These calculated values have been blurred a little, so none is exact.

Density functional theory with approximate HSE06 hybrid DFT puts the metastable (0/+) charge transition level above the VBM for the Si_{Hf}-C_{O} complex in baddeleyite-type hafnium oxide at 2.8 eV.
System: F on N's site next to Zn on Ga's site in wurtzite GaN (P63mc); functional: approximate HSE06 hybrid DFT; metastable (−/0) charge transition level above the VBM: 2.72 eV.
Applied to the La_{Zr}-Ga_{Hf} complex in ordered Hf0.5Zr0.5O2 (Pc, monoclinic, an ordered alloy) (remark: the host may rearrange around Ga_Hf–La_Zr(0)), approximate HSE06 hybrid DFT gives the metastable (−/0) charge transition level above the VBM as 1.6 eV.
According to approximate r2SCAN meta-GGA, the metastable (2−/−) charge transition level above the VBM for the P_{Si}-Al_{Si} complex in hafnium silicate (HfSiO4) (I41/amd, tetragonal) (remark: Al_Si–P_Si(-2) has rearranged away from the named sites) equals about 4.9 eV.
According to approximate HSE06 hybrid DFT, the metastable (+/2+) charge transition level above the VBM for the Cu_{i}-C_{O} complex in alpha-alumina (remark: a level of C_O–Cu_i may be missing) equals 2.43 eV.
Based on approximate r2SCAN meta-GGA, the metastable (6+/7+) charge transition level above the VBM for C on O's site next to Si on In's site in bixbyite In2O3 (Ia-3) (remark: the host may rearrange around C_O–Si_In(+7); C_O–Si_In(+7) may not be converged) is estimated at 0.56 eV.
If approximate PBE0 is used for the V_{Hf}-Si_{Hf} complex in ferroelectric orthorhombic hafnium oxide (remark: the host may rearrange around Si_Hf–v_Hf(-2)), the resulting metastable (2−/−) charge transition level above the VBM is 2.30 eV.
In approximate HSE06 hybrid DFT, the metastable (4−/3−) charge transition level above the VBM associated with the P_{Si}-P_{Si} complex in β-silicon nitride (remark: some electrons of P_Si–P_Si(-4) may be the host's own; P_Si–P_Si(-4) may not be converged) is 4.87 eV.
Property: metastable (0/+) charge transition level above the VBM; system: Si on Ga's site next to Te on P's site in zinc-blende GaP (F-43m); approximate r2SCAN meta-GGA value: 0.6 eV.
